Predictions of a model fitted to DFT for real and hypothetical materials:

TiO(SO4) (titanium(IV) oxysulfate) in Pna2_1, at 300 K; ML-r²SCAN; median free path (heat carriers) 1.48 nm
La5Sn2P2 in Cmce; ML-r²SCAN; density 6.05 g/cm³
YMg2Zn2In4Pd3 in Cmcm; ML-r²SCAN; bulk over shear modulus 2.46
FeAs4 in P2_1/c, at 300 K; ML-r²SCAN; tunnelling percent of conductivity 1.1
Ba7SrCa8La8W8O48 in P-1; ML-r²SCAN+U; electron density of states mass 3.3 m_e
MnTaNb2S6 in P6_3/mcm; ML-r²SCAN+rVV10; interband ε2 (0.5 eV) 10.5
HoPt4In in F-43m; ML-r²SCAN; Poisson ratio 0.351
DyMnAl2Pd2 in I4/mmm; ML-r²SCAN; interband ε2 (3 eV) 9.4